Rough figures, taken from calculations and perturbed at random

sapphire (Al2O3), Hf incorporated on the Al sublattice complexed with an O monovacancy by approximate HSE06 => (+/0) donor level above the valence band 5.64 eV
AlN, S incorporated on the N sublattice complexed with Si incorporated on the Al sublattice by approximate HSE06 (remark: at or just beyond a band edge in HSE06) => (0/2−) transition level above the valence band 6.25 eV
ordered Hf0.5Zr0.5O2 (#7), Mg incorporated on the Hf sublattice complexed with Sc incorporated on the Hf sublattice, chemically ordered alloy by approximate HSE06 (remark: the host may rearrange around Mg_Hf–Sc_Hf(+1); the host may rearrange around Mg_Hf–Sc_Hf(0)) => (+/0) donor level above the valence band 0.88 eV
2H-WSe2, W monovacancy by approximate HSE06 => (−/2−) double acceptor level above the valence band 0.73 eV
monoclinic HfO2, Lu incorporated on the Hf sublattice complexed with Sn incorporated on the Hf sublattice by approximate HSE06 => (+/0) donor level above the valence band 0.32 eV
h-BN, C incorporated on the N sublattice complexed with C incorporated on the N sublattice by approximate HSE06 => (+/0) donor level above the valence band -0.07 eV
baddeleyite (ZrO2), Cl incorporated on the O sublattice complexed with Ta incorporated on the Zr sublattice by approximate HSE06 => (0/2−) transition level above the valence band 5.11 eV
β-Si3N4 (#176), B incorporated on the Si sublattice complexed with O incorporated on the N sublattice by approximate HSE06 => (0/2−) transition level above the valence band 5.64 eV